## BiAlO3 (space group Pna21), neutral V_Bi, Bi-rich regime
ML-r2SCAN meta-GGA results
ΔM_tot: 1.04 μB

## Co2YGe (space group P4mm)
ML-r2SCAN meta-GGA results
perceptual lightness L*: 76.1